Rough figures, taken from calculations and perturbed at random

{"compound": "monoclinic HfO2", "system": "N_O-F_i complex", "method": "approximate HSE06", "remark": "N_O–F_i(+3) can rearrange into a lower defect; the host may rearrange around N_O–F_i(+3); N_O–F_i can rearrange into a lower defect; F_i can rearrange into a lower defect", "pair binding energy at total charge +3 [eV]": 2.4}
{"compound": "wurtzite GaN", "system": "Be on Ga's site next to a vacancy of Ga", "method": "approximate HSE06", "remark": "Be_Ga–v_Ga(0) can rearrange into a lower defect; Be_Ga–v_Ga can rearrange into a lower defect", "neutral binding energy [eV]": 0.87}
{"compound": "4H-SiC", "system": "N on C's site next to O on C's site", "method": "approximate HSE06", "ε(+3/+2) referenced to the valence band edge [eV]": 1.65}